We used a machine-learned model to estimate what the named method would give for every value below; these are not calculations or measurements. Some random noise has been added.

Next is interstitial Nb next to interstitial Ti in zinc-blende GaAs (F-43m), where ML-estimated HSE puts the pairing energy (energy cost of separating the pair) for neutral defects at 0.9 eV.
The short answer is that the ML-estimated HSE pairing energy (positive = bound) for neutral pair from neutral constituents for Br replacing As neighboring the W interstitial in zincblende AlAs (F-43m) is 0.4 eV.
The ML-estimated HSE number for the complex binding energy for neutral defects (energy cost of separating the pair) of As on the O site complexed with a vacant O site in bixbyite In2O3 is about 2.2 eV.
The predicted Eb (positive means attraction) for neutral defects for a nearest-neighbor V_Sb–V_Sb pair in gallium antimonide-I, using ML-estimated HSE, is about 1.7 eV.
ML-estimated HSE puts the pair binding energy (positive if bound) for neutral pair from neutral constituents for a Ta–C defect pair (Ta(In)–C(i)) in InP at 2.4 eV.
Our ML-estimated HSE estimate of the binding energy (positive if they attract) (between neutral defects) for a pair made of substitutional titanium on the tin site and substitutional ruthenium on the tin site (TiSn–RuSn) in rutile SnO₂ is 0.18 eV.
The ML-estimated HSE number for the pair binding energy for neutral defects (isolated defects minus complex) of a molybdenum-on-indium substitution paired with an indium vacancy (Mo(In)–V(In)) in zinc-blende InP (F-43m) is 0.89 eV.
Checked the ML-estimated HSE binding energy (positive if they attract) (between neutral defects) for S on As's site next to interstitial Hf in zinc-blende GaAs (F-43m) and got about 0.0 eV.
The association energy (positive = bound) for neutral pair from neutral constituents for As on O's site next to Bi on Ga's site in β-Ga2O3 (C2/m), according to ML-estimated HSE, is about 2.6 eV.
For the E_b (neutral pair from neutral constituents, > 0 is attractive) for a complex of a silver substitutional on indium and a palladium interstitial in bixbyite In2O3, the ML-estimated HSE value is about 3.0 eV.
For the (Mo_Si + S_i) complex in hafnon (HfSiO4), the ML-estimated HSE complex binding energy for neutral defects (positive if bound) is about 2.69 eV.
Question: For the complex formed by Ti-site Au and O-site P in anatase titanium(IV) oxide (I4₁/amd, no. 141), what is the Eb (energy cost of separating the pair) for neutral defects in ML-estimated HSE? Answer: about 2.7 eV.
